Ge₂PdPtSr (space group P4/nmm) was studied in ML-r²SCAN, where its interband ε2 at 3 eV equals 5.35.